Predictions of a model fitted to DFT for real and hypothetical materials (not simulated directly).

* TaB contact to AlN(0001̄): ML-r²SCAN with HSE06 band edges (remark: this method failed a lab check) Schottky barrier height for holes 3.66 eV